Machine-learning estimates, not calculations

[surrogate HSE] CdTe (F-43m), Ru migration by the interstitial mechanism, zinc-blende, charge +4: migration barrier = 1.4 eV
[surrogate HSE] α-gallium nitride, Cu_{i}–B_{Ga} complex: binding energy Eb (B_{Ga} (q = 0) + Cu_{i} (q = +1) → (B_{Ga}-Cu_{i}) (q = +1), > 0 is attractive) = 0.83 eV
[ML-estimated HSE] cubic gallium arsenide, Ta_{Ga}–As_{Ga} complex: binding energy Eb (As_{Ga} (q = +1) + Ta_{Ga} (q = +1) → (As_{Ga}-Ta_{Ga}) (q = +2), > 0 is attractive) = 0.12 eV
[surrogate HSE] fluorite calcium fluoride, Be_{Ca}–Al_{Ca} complex: binding energy Eb (neutral defects, > 0 is attractive) = 0.79 eV